Properties predicted by machine learning for real and hypothetical materials (not calculations):

1. ScTi2Si2 in #127, (110) facet: ML-DFT-r2SCAN γ_surf 2.02 J/m^2
2. TlP3O8 in #11, (100) facet: ML-DFT-r2SCAN γ_surf 0.17 J/m^2